Learned estimates of DFT results for materials that may not exist (not first-principles results)

ML-r²SCAN+rVV10 predicts that Sr3Pb3Bi6Te16 (R-3m) has a ΔEf of -0.63 eV per atom. ML-HSE06 with spin–orbit coupling gives SiGe (Ge content 59.375%)/SiSn (Sn content 3.125%), (001) orientation, at the in-plane lattice constant of Si (remark: this method failed a lab check) a barrier height for electrons going from the first layer to the second layer of -0.22 eV. ML-r2SCAN meta-GGA gives SrSc3HfN5 (P4/nmm) a ΔEf of -1.88 eV per atom. ML-r2SCAN meta-GGA gives Y4In4PtAu3 (R3m) a compression modulus of 89 GPa. ML-HSE06 hybrid DFT predicts that Cd5Al6Ge5As16 (P-4) has an estimated bandgap of 1.29 eV. ML-r²SCAN+U and HSE06 gives Nd8AlCr7O24 (P-1) an εs of 18.0. ML-r²SCAN+rVV10 with HSE06 band edges predicts that the TaB2 (10-11)/CaPdF6 (01-12) contact (remark: this method failed a lab check) has an n-type Schottky barrier height of 1.00 eV. an ML model of the study of adsorption in HSE06+D4 (starting from r²SCAN+rVV10's structures) predicts that the (100) surface of AuSbS (C2/m) has an adsorption energy of chlorine from HSE06 with the D4 dispersion correction of -0.13 eV. ML-r²SCAN+rVV10 with HSE06 band edges gives the tetragonal YSi2 (101)/MgI2 (0001) contact, fit 2 (remark: this method failed a lab check) an n-type Schottky barrier height of 0.56 eV. ML-r²SCAN with HSE06 band edges predicts that H in an interstitial position in Sc2Mo3O12 (Pbcn) (remark: further charges may be stable) has a (-/0) CTL above the VBM of 4.89 eV. ML-r2SCAN meta-GGA gives melt-quenched amorphous La2O3-SiO2 (26.1 mol% SiO2, balance La2O3) (remark: a learned potential made the glass) a total dielectric constant (electronic + ionic) of 23.5. ML-r2SCAN meta-GGA predicts that the (010) surface of GeI3Br4 (Amm2) has an ionisation energy of 6.43 eV.